monoclinic Al3Ga2Hf2 in C2/m, No. 12
functional: ML-r2SCAN meta-GGA
interband imaginary permittivity ε″ at 0.5 eV: 41.6

hexagonal SnCdYb in P-62m, No. 189
functional: ML-r2SCAN meta-GGA
interband imaginary permittivity ε″ at 0.5 eV: 24.6

Sr2AlAgRhAu4 in P-6m2
functional: ML-r2SCAN meta-GGA
interband imaginary permittivity ε″ at 0.5 eV: 60

Sc2GaAl3 in Pmm2
functional: ML-r2SCAN meta-GGA
interband imaginary permittivity ε″ at 0.5 eV: 32.3

tetragonal PtYBa2 in P4mm, No. 99
functional: ML-r2SCAN meta-GGA
interband imaginary permittivity ε″ at 0.5 eV: 43.4

tetragonal Zn2Ni2LaC in I4/mmm, No. 139
functional: ML-r2SCAN meta-GGA
interband imaginary permittivity ε″ at 0.5 eV: 47

tetragonal AgGaZnZrMg in I4mm, No. 107
functional: ML-r2SCAN meta-GGA
interband imaginary permittivity ε″ at 0.5 eV: 40.0

tetragonal AlGa2Hf in I4/mmm, No. 139
functional: ML-r2SCAN meta-GGA
interband imaginary permittivity ε″ at 0.5 eV: 18.6

RhPt5Mg6 in P2/m
functional: ML-r2SCAN meta-GGA
interband imaginary permittivity ε″ at 0.5 eV: 46

hexagonal InMn8Nb3 in P63/mmc, No. 194
functional: ML-r2SCAN meta-GGA
interband imaginary permittivity ε″ at 0.5 eV: 79

orthorhombic RhC in Pnma, No. 62
functional: ML-r2SCAN meta-GGA
interband imaginary permittivity ε″ at 0.5 eV: 16.4

orthorhombic Cu5Y6 in Immm, No. 71
functional: ML-r2SCAN meta-GGA
interband imaginary permittivity ε″ at 0.5 eV: 88

ZnInGa10 in Pm-3m
functional: ML-r2SCAN meta-GGA
interband imaginary permittivity ε″ at 0.5 eV: 203

hexagonal PdNbS2 in P63/mmc, No. 194
functional: ML-r²SCAN+rVV10
interband imaginary permittivity ε″ at 0.5 eV: 15.5

orthorhombic Fe7GaY3 in Cmcm, No. 63
functional: ML-r2SCAN meta-GGA
interband imaginary permittivity ε″ at 0.5 eV: 70

Sc3Au2Zn7 in R-3m
functional: ML-r2SCAN meta-GGA
interband imaginary permittivity ε″ at 0.5 eV: 103